Approximate values from a learned model for known or invented materials

Within ML-r2SCAN+rVV10, InHgAs2 [#115] is found to have an estimated band gap of 0.00 eV.
Ta2Ba3O2N4 [#139] was studied in ML-r2SCAN, where its estimated band gap equals 0.59 eV.